Machine-learning estimates, not calculations

formula	symmetry	system	functional	remark	trap level Et − Ev (2-/-) [eV]
4H-SiC	P63mc	Au on C's site next to Si on C's site	ML-HSE06 hybrid DFT	shallow levels aren't counted	2.7